a-Al₂O₃/W₃Al interface, with 4.5 O/nm² at the interface / ML-r2SCAN (remark: a learned potential made the glass) / unrelaxed work of separation: 2.34 J/m²
RuTa on amorphous HfO2 with 2 O/nm² between them / ML-r2SCAN (remark: a learned potential made the glass) / unrelaxed work of separation: 3.31 J/m²
largely disordered Al3Pb on amorphous HfO2 / ML-r2SCAN (remark: a learned potential made the glass) / unrelaxed work of separation: 1.56 J/m²
a-Al₂O₃/crystalline Ta₃NbN₄ interface, with 2 O/nm² at the interface / ML-r2SCAN (remark: a learned potential made the glass) / unrelaxed work of separation: 3.00 J/m²
a-Al₂O₃/Ag₃Mo interface / ML-r2SCAN (remark: a learned potential made the glass) / unrelaxed work of separation: 0.63 J/m²
NbPt on amorphous SiO2 / ML-r2SCAN (remark: a learned potential made the glass) / unrelaxed work of separation: 1.30 J/m²
a-ZrO₂/MoY interface / ML-r2SCAN (remark: a learned potential made the glass) / unrelaxed work of separation: 3.97 J/m²
a-HfO₂/crystalline Al₃Ta interface, with 2 O/nm² at the interface / ML-r2SCAN (remark: a learned potential made the glass) / unrelaxed work of separation: 2.52 J/m²
a-ZrO₂/crystalline OsTa interface / ML-r2SCAN (remark: a learned potential made the glass) / unrelaxed work of separation: 3.96 J/m²
a-SiO₂/Co₃W interface / ML-r2SCAN (remark: a learned potential made the glass) / unrelaxed work of separation: 1.08 J/m²
a-HfO₂/Be₃Tl interface / ML-r2SCAN (remark: a learned potential made the glass) / unrelaxed work of separation: 2.51 J/m²
a-ZrO₂/Au₃Al interface, with 4.5 O/nm² at the interface / ML-r2SCAN (remark: a learned potential made the glass) / unrelaxed work of separation: 4.12 J/m²
Ni3Pt on amorphous SiO2 / ML-r2SCAN (remark: a learned potential made the glass) / unrelaxed work of separation: 0.75 J/m²
LaCo on amorphous ZrO2 / ML-r2SCAN (remark: a learned potential made the glass) / unrelaxed work of separation: 3.13 J/m²
a-Al₂O₃/CaW interface / ML-r2SCAN (remark: a learned potential made the glass) / unrelaxed work of separation: 2.50 J/m²
Sc3Au on amorphous ZrO2 / ML-r2SCAN (remark: a learned potential made the glass) / unrelaxed work of separation: 4.51 J/m²
a-ZrO₂/Ba₃Ga interface / ML-r2SCAN (remark: a learned potential made the glass) / unrelaxed work of separation: 2.84 J/m²
crystalline Nb3TiN4 on amorphous Al2O3 with 4.5 O/nm² between them / ML-r2SCAN (remark: a learned potential made the glass) / unrelaxed work of separation: 3.64 J/m²
CuNi on amorphous Al2O3 / ML-r2SCAN (remark: a learned potential made the glass) / unrelaxed work of separation: 1.27 J/m²
a-SiO₂/crystalline NbTiC₂ interface / ML-r2SCAN (remark: a learned potential made the glass) / unrelaxed work of separation: 0.77 J/m²
crystalline W3V on amorphous HfSiO4 with 7 O/nm² between them / ML-r2SCAN (remark: a learned potential made the glass) / unrelaxed work of separation: 1.38 J/m²
RhPt on amorphous ZrO2 / ML-r2SCAN (remark: a learned potential made the glass) / unrelaxed work of separation: 1.64 J/m²
crystalline NiPt on amorphous ZrO2 with 7 O/nm² between them / ML-r2SCAN (remark: a learned potential made the glass) / unrelaxed work of separation: 2.01 J/m²
a-HfO₂/crystalline Zr₃Ti interface, with 4.5 O/nm² at the interface / ML-r2SCAN (remark: a learned potential made the glass) / unrelaxed work of separation: 3.61 J/m²